| Crystal | Theory | Interface energy [J m-2] |
|---|---|---|
| film of Sc₃RuC₄ on H-terminated diamond(110) | ML-r2SCAN meta-GGA | 0.64 |
| film of VP on ZnS(110) | ML-r2SCAN meta-GGA | 1.38 |
| film of Y₃Si₅ on AlP(110) | ML-r2SCAN meta-GGA | 0.24 |
| film of Mo on 6H-SiC(0001) | ML-r2SCAN meta-GGA | 1.85 |
| MgIr2 on diamond(001) | ML-r2SCAN meta-GGA | 4.10 |
| film of Hf₅Si₃ on GaP(110) | ML-r2SCAN meta-GGA | 0.41 |
| film of FeB₄ on AlAs(001) | ML-r2SCAN meta-GGA | 1.95 |
| film of Mo₂B on N-terminated diamond(111) | ML-r2SCAN meta-GGA | 4.93 |
| film of MgRh on Si(001) | ML-r2SCAN meta-GGA | -0.80 |
| film of NbNi₃ on Ge(110) | ML-r2SCAN meta-GGA | 0.69 |
| film of Ti₂AlC on ZnO(0001) | ML-r2SCAN meta-GGA | -4.74 |
| film of Mg₃La on AlSb(001) | ML-r2SCAN meta-GGA | -0.51 |
| film of Ta₂Si on InAlAs₂(110) | ML-r2SCAN meta-GGA | 1.48 |
| film of TaNi₂Ga on Si(110) | ML-r2SCAN meta-GGA | 0.40 |
| film of Sc₃Si₅ on 6H-SiC(0001̄) | ML-r2SCAN meta-GGA | 1.33 |
| film of InBi on β-Ga₂O₃(2̄01) | ML-r2SCAN meta-GGA | 0.87 |